Machine-learning estimates, not calculations

crystal; theory; remark; result
cubic Cs2GeF6(110)/tetragonal PbF4(001); ML-r2SCAN+rVV10; -; work of separation per unit area 0.26 J m-2
tetragonal OsAl2(001)/orthorhombic Ca2Si(100); ML-r2SCAN+rVV10; -; work of separation per unit area 1.26 J m-2
hexagonal Zr5Al3C(0001)/hexagonal C(0001); ML-r2SCAN+rVV10; -; work of separation per unit area 1.14 J m-2
interface between Os(0001) and polar orthorhombic hafnia-structured HfO2(100); ML-r2SCAN+rVV10; this method failed a lab check: a work of adhesion's change between two substrates; interface separation energy 1.74 J m-2
tetragonal Mo5Ge3(101)/cubic VRh3(110); ML-r2SCAN+rVV10; -; work of separation per unit area 4.24 J m-2
Fm-3m Al(111) on Fd-3m ScNi2(110); ML-r2SCAN+rVV10; -; work of separation per unit area 3.81 J m-2
orthorhombic NbB(001)/cubic YSb(100); ML-r2SCAN+rVV10; -; work of separation per unit area 2.42 J m-2
Ir(111) on TiSi-ended Ti5Si3(0001) (Mn5Si3 structure); ML-r2SCAN+rVV10; this method has passed no lab check, and failed one on pairs that react; interface separation energy 5.19 J m-2
cubic YIr2(111)/hexagonal Ta2AlC(0001); ML-r2SCAN+rVV10; -; work of separation per unit area 4.63 J m-2
Fd-3m PrPt2(100) on P-4m2 InGaP2(112) [zincblende (110)]; ML-r2SCAN+rVV10; this method failed a lab check: work of separation; work of separation per unit area 2.21 J m-2
trigonal Ag2F(10-10)/cubic V(100); ML-r2SCAN+rVV10; -; work of separation per unit area 3.66 J m-2
P6/mmm YB2(10-11) on P42/mnm SnO2(110); ML-r2SCAN+rVV10; this method failed a lab check: work of separation; work of separation per unit area 2.26 J m-2